Crystal, Space group, Theory, Remark, Maximum zone-center phonon frequency (no LO-TO splitting) [cm⁻¹]
BaRaNI, R-3m, ML-r2SCAN+rVV10, without LO-TO splitting, 356
CrTaO4, I41md, ML-r2SCAN+U, without LO-TO splitting, 864
orthorhombic La2BeO4, #64, ML-r2SCANh, without LO-TO splitting, 844
monoclinic Tb4Ga2O9, #14, ML-r2SCAN0, without LO-TO splitting, 827
benitoite-type TlGe3TaO9, -, ML-r2SCAN, without LO-TO splitting, 1001
Mg3Ga2Te4, I41/amd, ML-r2SCAN+rVV10, without LO-TO splitting, 283
BaYBi3O7, Pmn21, ML-r2SCAN, without LO-TO splitting, 623
Rb3CaTh6Zn2Sb11, P-31c, ML-r2SCAN+rVV10, without LO-TO splitting, 178
orthorhombic CaY2BeO5, #33, ML-r2SCAN, without LO-TO splitting, 842
tetragonal SrZn2BeO4, #121, ML-r2SCAN, without LO-TO splitting, 713
orthorhombic Na12FeNi3Po3O19, #60, ML-r2SCAN+U+rVV10, without LO-TO splitting, 645
monoclinic NdYGaAlO6, #5, ML-r2SCAN, without LO-TO splitting, 735
AlIr3O6, Cmc21, ML-r2SCANh, without LO-TO splitting, 784
triclinic ordered Ca2Sn0.5Ge0.5O4, #2, ML-PBE0, without LO-TO splitting, 765
monoclinic AgAuSe4, #13, ML-r2SCAN, without LO-TO splitting, 247
tetragonal LiMoAsO6, #102, ML-r2SCAN+rVV10, without LO-TO splitting, 897
monoclinic ordered Hg0.25Zn0.75S, #6, ML-r2SCAN, without LO-TO splitting, 338
rhombohedral ZnBeSe2, #146, ML-r2SCAN, without LO-TO splitting, 515
tetragonal Ca4Si2SnPbN8, #82, ML-r2SCAN, without LO-TO splitting, 888
monoclinic CaTeO3, #14, ML-r2SCAN, without LO-TO splitting, 784
CeNaS2, P21/c, ML-r2SCAN, without LO-TO splitting, 275
monoclinic Cs2Si(BO3)2, #12, ML-r2SCAN, without LO-TO splitting, 1368
Si2VO4, I-42d, ML-r2SCAN+U, without LO-TO splitting, 1054
Sc5Ga3SbS8, C2/m, ML-r2SCAN, without LO-TO splitting, 343
monoclinic Mn4Ti3Nb2O18, #12, ML-r2SCAN+U, without LO-TO splitting, 883
tetragonal Cu3CdSe4, #121, ML-r2SCAN+rVV10, without LO-TO splitting, 230
orthorhombic SrMnGe, #38, ML-r2SCAN, without LO-TO splitting, 218
monoclinic BaCo4F12, #12, ML-r2SCAN+U, without LO-TO splitting, 578
monoclinic MgCoAs2O7, #5, ML-r2SCAN+U, without LO-TO splitting, 916
SrPSe, Pbca, ML-r2SCAN, without LO-TO splitting, 466
FeSb(AsO4)2, P21/m, ML-r2SCAN+U, without LO-TO splitting, 931
orthorhombic Ga3Sn9PdRh3, #60, ML-r2SCAN, without LO-TO splitting, 230